Surrogate-model predictions

## low quartz (silica), beryllium–sulfur defect pair (Be_{Si}–S_{O})
ML-estimated HSE06 results
E_bind (E_F at the VBM, energy released on pairing): 6.73 eV

## rhombohedral LaAlO3 in R-3c, C on La's site next to Mo on Al's site
estimated HSE06 results
E_bind (neutral pair from neutral constituents, energy released on pairing): 2.32 eV

## antiferrodistortive strontium titanate, carbon–sodium defect pair (C_{O}–Na_{Ti})
ML-estimated HSE06 results
E_bind (C_{O}× + Na_{Ti}′′′ ⇌ (C_{O}-Na_{Ti})′′′, energy released on pairing): 0.12 eV

## monoclinic hafnium oxide in P21/c, silver–strontium defect pair (Ag_{Hf}–Sr_{Hf})
ML-HSE06 results
E_bind (Fermi level at the host's own trapped hole's level, energy released on pairing): 0.01 eV

## diamond (carbon), sulfur–chlorine defect pair (S_{C}–Cl_{i})
ML-HSE06 results
E_bind (S_{C}• + Cl_{i}• ⇌ (S_{C}-Cl_{i})••, energy released on pairing): -0.05 eV

## silicon, gold–copper defect pair (Au_{Si}–Cu_{i})
surrogate HSE06 results
E_bind (Au_{Si}′ + Cu_{i}• ⇌ (Au_{Si}-Cu_{i})×, energy released on pairing): 0.87 eV

## α-alumina, silver–magnesium defect pair (Ag_{Al}–Mg_{Al})
surrogate HSE06 results
E_bind (neutral pair from neutral constituents, energy released on pairing): 0.63 eV

## cubic boron arsenide, arsenic–vacancy defect pair (As_{B}–V_{As})
estimated HSE06 results
E_bind (As_{B}• + V_{As}′ ⇌ (As_{B}-V_{As})×, energy released on pairing): 3.17 eV

## zinc-blende ZnSe in F-43m, Mg on Zn's site next to Si on Zn's site
surrogate HSE06 results
E_bind (E_F at midgap, energy released on pairing): 0.11 eV

## zinc oxide, cadmium–lithium defect pair (Cd_{Zn}–Li_{i})
ML-estimated HSE06 results
E_bind (Cd_{Zn}× + Li_{i}• ⇌ (Cd_{Zn}-Li_{i})•, energy released on pairing): 0.11 eV

## MgO in Fm-3m, Be on Mg's site next to interstitial Fe
ML-estimated HSE06 results
E_bind (Be_{Mg}× + Fe_{i}••• ⇌ (Be_{Mg}-Fe_{i})•••, energy released on pairing): 1.09 eV

## CuAu-I ordered InGaAs2, lutetium–silicon defect pair (Lu_{Ga}–Si_{In}), ordered mixed crystal
ML-estimated HSE06 results
E_bind (E_F at midgap, energy released on pairing): 0.14 eV

## aluminum arsenide, vacancy–hydrogen defect pair (V_{As}–H_{i})
ML-HSE06 results
E_bind (E_F at the CBM, energy released on pairing): 0.9 eV

## IGZO in P2/m, strontium–tungsten defect pair (Sr_{In}–W_{In}), ordered mixed crystal
estimated HSE06 results
E_bind (E_F at the CBM, energy released on pairing): 0.45 eV

## 4H-silicon carbide, iron–copper defect pair (Fe_{Si}–Cu_{i})
ML-HSE06 results
E_bind (Fe_{Si}′ + Cu_{i}× ⇌ (Fe_{Si}-Cu_{i})′, energy released on pairing): 1.45 eV

## wurtzite GaN in P63mc, Fe on Ga's site next to Y on Ga's site
ML-estimated HSE06 results
E_bind (neutral pair from neutral constituents, energy released on pairing): 0.07 eV

## m-zirconia, molybdenum–copper defect pair (Mo_{Zr}–Cu_{i})
surrogate HSE06 results
E_bind (Mo_{Zr}′ + Cu_{i}′ ⇌ (Mo_{Zr}-Cu_{i})′′, energy released on pairing): 0.36 eV

## aluminum nitride, boron–niobium defect pair (B_{Al}–Nb_{Al})
ML-predicted HSE06 results
E_bind (neutral pair from neutral constituents, energy released on pairing): 0.41 eV

## anatase TiO2 in I41/amd, Be on Ti's site next to Fe on Ti's site
ML-estimated HSE06 results
E_bind (neutral pair from neutral constituents, energy released on pairing): 0.58 eV

## 2H-tungsten disulfide, boron–vacancy defect pair (B_{W}–V_{W})
estimated HSE06 results
E_bind (B_{W}′′ + V_{W}′ ⇌ (B_{W}-V_{W})′′′, energy released on pairing): 0.22 eV

## rutile tin dioxide in P42/mnm, molybdenum–manganese defect pair (Mo_{Sn}–Mn_{i})
ML-predicted HSE06 results
E_bind (Mo_{Sn}• + Mn_{i}× ⇌ (Mo_{Sn}-Mn_{i})•, energy released on pairing): 0.82 eV

## A-lanthanum oxide, chlorine–strontium defect pair (Cl_{O}–Sr_{La})
ML-predicted HSE06 results
E_bind (Cl_{O}× + Sr_{La}′ ⇌ (Cl_{O}-Sr_{La})′, energy released on pairing): 0.34 eV

## alpha-quartz germanium dioxide in P3121, copper–sulfur defect pair (Cu_{Ge}–S_{O})
surrogate HSE06 results
E_bind (neutral pair from neutral constituents, energy released on pairing): 3.5 eV

## germanium, platinum–oxygen defect pair (Pt_{Ge}–O_{i})
surrogate HSE06 results
E_bind (Pt_{Ge}′ + O_{i}× ⇌ (Pt_{Ge}-O_{i})′, energy released on pairing): 0.48 eV

## cadmium telluride, bromine–rhenium defect pair (Br_{Te}–Re_{Cd})
ML-HSE06 results
E_bind (Br_{Te}• + Re_{Cd}× + e⁻ ⇌ (Br_{Te}-Re_{Cd})×, energy released on pairing): 0.36 eV

## bixbyite In2O3 in Ia-3, Ba on In's site next to Mo on In's site
estimated HSE06 results
E_bind (Ba_{In}′ + Mo_{In}•• ⇌ (Ba_{In}-Mo_{In})•, energy released on pairing): 0.94 eV

## β-silicon nitride in P63/m, silicon–beryllium defect pair (Si_{N}–Be_{i})
ML-HSE06 results
E_bind (Si_{N}′ + Be_{i}•• ⇌ (Si_{N}-Be_{i})•, energy released on pairing): 2.84 eV

## zinc blende SiGe, complex formed by bromine on the silicon site and vanadium on the germanium site, ordered mixed crystal
ML-estimated HSE06 results
E_bind (E_F at midgap, energy released on pairing): 1.18 eV

## beta-gallium oxide in C2/m, tantalum–titanium defect pair (Ta_{Ga}–Ti_{Ga})
ML-predicted HSE06 results
E_bind (Ta_{Ga}• + Ti_{Ga}• ⇌ (Ta_{Ga}-Ti_{Ga})••, energy released on pairing): -0.11 eV

## C-type yttrium oxide, niobium–manganese defect pair (Nb_{Y}–Mn_{i})
surrogate HSE06 results
E_bind (Nb_{Y}× + Mn_{i}′ ⇌ (Nb_{Y}-Mn_{i})′, energy released on pairing): 0.71 eV

## BN in F-43m, Be on B's site next to W on B's site
surrogate HSE06 results
E_bind (Be_{B}′ + W_{B}••• ⇌ (Be_{B}-W_{B})••, energy released on pairing): 2.01 eV